Source of all values: a machine-learned model estimating the named method's output, not calculations or measurements. Some random noise has been added.

The ML-estimated r²SCAN number for the work of separation of a film of Cu(111) on Ga2O3(100) (β-gallia type) with fluorine at 0.20 monolayer coverage at the interface (remark: not checked against measurements) is 0.3 J m⁻².
Our ML-estimated r²SCAN estimate of the relaxed separation work (lower of the values for leaving the impurity on the film or on the substrate) for the Cd(0001)/Al2O3(100) (β-gallia type) interface with sulfur at a dose of 6.1e14 cm^-2 (remark: not checked against measurements) is 0.0 J m⁻².
Based on ML-estimated r2SCAN+rVV10, the interfacial work of separation for Nb(110) on B-ended CuAl2-type Ta2B(001) with a sheet density of 1.2e15 oxygen atoms per cm² trapped beneath the film (remark: this method has passed no lab check, and failed one on pairs that react) is estimated at 1.05 J m⁻².
With the ML-estimated r2SCAN+rVV10 functional, the relaxed work of separation for Cu(001) on ζ-Fe2N-type W2C(111) with nitrogen at 3/4 monolayer coverage where the two meet (remark: this method has passed no lab check, and failed one on pairs that react) works out to 2.1 J m⁻².
For reference, the ML-estimated r²SCAN relaxed interfacial work of separation for Cr(110) on bixbyite-type Y2O3(110) with chlorine at a coverage of 1/4 ML between them (remark: not checked against measurements) is 0.6 J m⁻².
The table lists the ML-estimated r²SCAN work of adhesion (energy per area to part the interface into relaxed surfaces, leaving the impurity where the energy is lower) for a film of Ru(0001) on rutile-type RuO2(110) with 6.8 atoms/nm² of chlorine at the interface (remark: not checked against measurements) as about 0.2 J m⁻².
In ML-estimated r2SCAN+rVV10, the relaxed interfacial work of separation associated with the Be(0001)/aluminium diboride-type YB2(10-11) junction incorporating 12.7 carbon atoms per square nanometre (remark: this method has passed no lab check, and failed one on pairs that react) is about 2.13 J m⁻².
Q: What is the ML-estimated r2SCAN+rVV10 interfacial work of separation (both surfaces relaxed, impurity retained by the one that binds it more strongly) for the Nb(110)/rutile-type MgF2(101) interface after the addition of an amount of phosphorus equivalent to 2/3 ML (remark: this method failed a lab check: a work of adhesion's change between two substrates)? A: 0.2 J m⁻².
We report the ML-estimated r2SCAN+rVV10 relaxed film-substrate work of separation for the Cu(111)/C40-type TaSi2(0001) stack with a sheet density of 3.8e14 sulfur atoms per cm² between the layers (remark: this method has passed no lab check, and failed one on pairs that react) as about 1.9 J m⁻².
System: sinoite-type Si2N2O(110) coated with Tl(0001), with boron at an areal density of 5.9 nm^-2 at the boundary (remark: this method failed its lab check); functional: ML-estimated r2SCAN+rVV10; relaxed work of adhesion: 1.00 J m⁻².
For Mo(110) deposited over 10.7 atoms of carbon per square nanometre on orthorhombic perovskite-type LaScO3(001) (remark: not checked against measurements), we find the ML-estimated r²SCAN relaxed work of separation to be 0.64 J m⁻².
The interfacial work of separation (both surfaces relaxed, impurity retained by the one that binds it more strongly) for K(110) deposited over 6.7e14 atoms/cm² of fluorine on B-ended CuAl2-type Ta2B(001) (remark: this method has passed no lab check, and failed one on pairs that react), according to ML-estimated r2SCAN+rVV10, is about 0.3 J m⁻².
The relaxed separation work obtained with ML-estimated r2SCAN+rVV10 for rock salt-type ZrN(110) covered first with an amount of oxygen equivalent to 1/3 ML and then with Cu(111) (remark: this method has passed no lab check, and failed one on pairs that react) is about 0.8 J m⁻².
For B-ended aluminium diboride-type TaB2(0001) coated with In(101), with hydrogen at a coverage of 1.00 ML at the boundary (remark: this method has passed no lab check, and failed one on pairs that react), the film-substrate work of separation (including relaxation, with the impurity remaining on the surface where it is more stable) at the ML-estimated r2SCAN+rVV10 level of theory is 0.8 J m⁻².
